Machine-learning estimates, not calculations

{"formula": "film of hexagonal VB2(10-11) on tetragonal Cr5B3(112)", "xc": "ML-predicted r2SCAN+rVV10", "work of separation [J/m2]": 4.65}
{"formula": "interface between CuAu(101) and RuSi(110)", "xc": "ML-predicted r2SCAN+rVV10", "remark": "this method has passed no lab check, and failed one on pairs that react", "work of separation [J/m2]": 2.54}
{"formula": "film of TaN(11-20) [P-62m] on rhombohedral PtCoO2(01-12)", "xc": "ML-predicted r2SCAN+rVV10", "work of separation [J/m2]": 2.37}
{"formula": "film of hexagonal NbN(10-11) on rhombohedral NaInS2(10-11)", "xc": "ML-predicted r2SCAN+rVV10", "remark": "this method failed a lab check: work of separation", "work of separation [J/m2]": 1.91}
{"formula": "film of tetragonal Hf2Ge(112) on cubic CdTe(111)A", "xc": "ML-predicted r2SCAN+rVV10", "remark": "this method failed a lab check: work of separation", "work of separation [J/m2]": 1.55}
{"formula": "film of tetragonal Zr5Te4(110) on cubic SrS(100)", "xc": "ML-predicted r2SCAN+rVV10", "remark": "this method failed a lab check: work of separation", "work of separation [J/m2]": 0.49}
{"formula": "film of monoclinic NbTe2(10-1) on hexagonal Cd(0001)", "xc": "ML-predicted r2SCAN+rVV10", "work of separation [J/m2]": 0.45}
{"formula": "film of trigonal SiO2(01-11) on orthorhombic Cu2MgSiS4(010)", "xc": "ML-predicted r2SCAN+rVV10", "work of separation [J/m2]": 0.68}
{"formula": "Pm-3m RuAl(111) on Pmn21 WTe2(001)", "xc": "ML-predicted r2SCAN+rVV10", "work of separation [J/m2]": 1.88}
{"formula": "film of cubic ScNi2(110) on orthorhombic ZrGeTe4(010)", "xc": "ML-predicted r2SCAN+rVV10", "remark": "this method failed a lab check: work of separation", "work of separation [J/m2]": 1.85}
{"formula": "Pm-3m SrZrO3(100) on P4/nmm BiOF(001)", "xc": "ML-predicted r2SCAN+rVV10", "work of separation [J/m2]": 0.89}
{"formula": "film of orthorhombic Y3TaO7(010) on orthorhombic AlGaN2(100) [wurtzite (11-20)]", "xc": "ML-predicted r2SCAN+rVV10", "work of separation [J/m2]": 1.6}
{"formula": "film of W(111) [Im-3m] on hexagonal NbN(10-11)", "xc": "ML-predicted r2SCAN+rVV10", "work of separation [J/m2]": 5.1}
{"formula": "film of hexagonal NbN(10-12) on cubic Al(111)", "xc": "ML-predicted r2SCAN+rVV10", "work of separation [J/m2]": 3.38}
{"formula": "film of cubic LaSb(100) on tetragonal ZrS(001)", "xc": "ML-predicted r2SCAN+rVV10", "work of separation [J/m2]": 0.62}
{"formula": "film of rhombohedral HgIn(01-12) on tetragonal SrCu2O2(100)", "xc": "ML-predicted r2SCAN+rVV10", "remark": "this method failed a lab check: work of separation", "work of separation [J/m2]": 1.03}
{"formula": "film of cubic CoSi(100) on TiO2(100) [P42/mnm]", "xc": "ML-predicted r2SCAN+rVV10", "remark": "this method failed a lab check: work of separation", "work of separation [J/m2]": 1.05}
{"formula": "film of hexagonal Ti5Si3(10-10) on rhombohedral NiCl2(0001)", "xc": "ML-predicted r2SCAN+rVV10", "remark": "this method failed a lab check: work of separation", "work of separation [J/m2]": 0.69}
{"formula": "film of cubic Al(100) on tetragonal Mo2B(211)", "xc": "ML-predicted r2SCAN+rVV10", "work of separation [J/m2]": 3.87}
{"formula": "In(101) on TaC(110) (rock salt structure)", "xc": "ML-predicted r2SCAN+rVV10", "remark": "this method has passed no lab check, and failed one on pairs that react", "work of separation [J/m2]": 2.52}
{"formula": "film of orthorhombic BeSiN2(010) on cubic ThNiSn(110)", "xc": "ML-predicted r2SCAN+rVV10", "work of separation [J/m2]": 1.87}
{"formula": "film of hexagonal CuScO2(11-22) on orthorhombic AlInN2(100) [wurtzite (11-20)]", "xc": "ML-predicted r2SCAN+rVV10", "work of separation [J/m2]": 2.49}
{"formula": "film of cubic Na(100) on tetragonal Cu2CdGeSe4(001)", "xc": "ML-predicted r2SCAN+rVV10", "remark": "this method failed a lab check: work of separation", "work of separation [J/m2]": 1.82}
{"formula": "film of cubic Nb(100) on orthorhombic Ca3GeO(110)", "xc": "ML-predicted r2SCAN+rVV10", "remark": "this method failed a lab check: work of separation", "work of separation [J/m2]": 1.74}